Learned estimates of DFT results:

ML-DFT (r2SCAN) run on MgAl4Zn2Fe6Ir4Pd [C2/m] finished: formation enthalpy = -0.42 eV per atom
ML-DFT (r2SCAN) run on MgZrAu6 [C2/m] finished: formation enthalpy = -0.43 eV per atom